Output of a DFT surrogate for known or invented materials (not calculations):

| formula | space group | functional | remark | result |
|---|---|---|---|---|
| lanthanum monosulfide (100) on a NdHg(110) substrate, coincidence cell 4 | - | ML-r²SCAN+rVV10 | this method failed a lab check | work of separation W_sep 1.2 J m-2 |
| Co3H2 | P-31c | ML-DFT (r2SCAN) | - | formation energy from the elements 0.1 eV/atom |
| (110) Li1 Pd2 Sn1 surface | Fm-3m | ML-RPBE | - | work function 4.1 eV |
| (100) In1 Rh2 surface | Fd-3m | ML-DFT (r2SCAN) | - | specific surface energy 1.6 J m-2 |